Surrogate-model predictions

Within ML-estimated r²SCAN, Ti_{i} migration in C1 Si1 in P63mc (4H, q=0) is found to have a migration barrier of 2.64 eV. Within estimated HSE, Ba_{i} migration in F1 O1 Y1 in R-3m (rhombohedral, q=+2) is found to have a migration barrier of 1.97 eV. Within estimated HSE, Sb_{i} migration in Ga2 O3 in C2/m (β-phase, q=-1) is found to have a migration barrier of 0.47 eV. Nb_{i} migration in Si in Fd-3m (diamond-cubic, q=0) was studied in estimated HSE, where its migration barrier equals 2.27 eV. Ba_{i} migration in In1 P1 in F-43m (zinc-blende, q=+2) was studied in surrogate r²SCAN, where its migration barrier equals 1.22 eV. Within ML-predicted r²SCAN, Ru_{i} migration in Se1 Zn1 in F-43m (zinc-blende, q=+3) is found to have a migration barrier of 0.94 eV. Ga_{i} migration in O2 Zr1 in P21/c (monoclinic, q=-1) was studied in estimated r²SCAN, where its migration barrier equals 2.08 eV. Migration of the Te_{O}–Va_{O} pair in Hf1 O2 in P21/c (monoclinic, q=+2) was studied in estimated r²SCAN, where its migration barrier equals 2.96 eV. Within ML-estimated r²SCAN, Br_{i} migration in As1 B1 in F-43m (zinc-blende, q=+3) is found to have a migration barrier of 2.27 eV. Within ML-estimated r²SCAN, P migration by the vacancy mechanism in Ir in Fm-3m (fcc, on Ir's site, paired with a vacancy of Ir) is found to have a migration barrier of 1.67 eV. F_{i} migration in O3 Y2 in Ia-3 (bixbyite, q=+1) was studied in ML-estimated HSE, where its migration barrier equals 2.62 eV. Within ML-r²SCAN, Pd migration by the interstitial mechanism in BeO in P63mc (wurtzite, charge +2) is found to have a migration barrier of 1.27 eV.